Estimates, from a fitted model

# ML-estimated heat conductivity [W/(m K)]
Mg0.94Cu0.06F2 is 7.7
AlCd2GaS5 (aluminum cadmium gallium sulfide) is 1.70
Zr6CoSi2 is 13.6
CaCu2P2 is 18.6
LaGe1.5In0.5 (#194) is 9.6
SbAs0.15P0.85S5 (#33) is 1.26
Ga3Te2.37Se0.63 is 4.94
Ca0.98Sr0.02Ga2GeSe6 is 0.79
Bi0.98Yb0.02BO3 is 1.80
AgLaSe2 (silver lanthanum selenide) is 0.92
Ga3Tl2Na6Rb3O10 is 1.21
InP0.96Sb0.04 is 22.8
ZnSnP0.8As1.2 is 3.00
F4Ti0.25Pt0.75 is 1.61
C10.5Si3.5H10 is 6.4
Rb3Pb2I7 (rubidium lead iodide) is 0.334
GdCo2N2 (gadolinium cobalt nitride) is 14.5
AgSbAs2 is 1.36
NiBr (nickel bromide) is 10.9
NiSbPd (F-43m) is 27.3
Al3Ge6H3W2O22 is 3.36
Ba2Ni2IrO6 (barium nickel iridium oxide) is 2.39
NiSn3P4 is 15.4
OsGe3 (osmium germanide) is 7.5
La2In0.1C2.925 is 2.55
RbCd0.04Ca0.96F3 (rubidium cadmium calcium fluoride) is 2.79
Bi4Cl2O5 is 1.14
GaAs0.02P0.98 is 49.4
NaSc3S5 (sodium scandium sulfide) is 3.03
Ti6Tm2Yb2Er2O21 is 1.98
K7Hg2I11 (potassium mercury iodide) is 0.416
TlAlTe2 (thallium aluminum telluride) is 0.61